Estimated by a model fitted to DFT

Compound & Method & Remark & Work of separation [J/m²] \\
\hline
NaInSe$_{2}$(01$\bar{1}$2) [R$\bar{3}$m]/CdS(110) [F$\bar{4}$3m] stack & ML-predicted r2SCAN+rVV10 & - & 0.37 \\
Ba$_{2}$Nb$_{5}$O$_{9}$(001) [P4/mmm]/MnPt(001) [P4/mmm] stack & ML-predicted r2SCAN+rVV10 & - & 2.55 \\
Fd-3m YRh2(110) on Pca21 HfO2(100) & ML-predicted r2SCAN+rVV10 & this method failed a lab check: work of separation & 2.03 \\
KPrTe$_{2}$(10$\bar{1}$4) [R$\bar{3}$m]/BP(110) [F$\bar{4}$3m] stack & ML-predicted r2SCAN+rVV10 & - & 0.76 \\